Compound & Space group & Method & Estimated electronic band gap [eV] \\
\hline
Ca3 Ni8 O16 Sc1 & No. 6 & ML-r2SCAN meta-GGA & 0.00 \\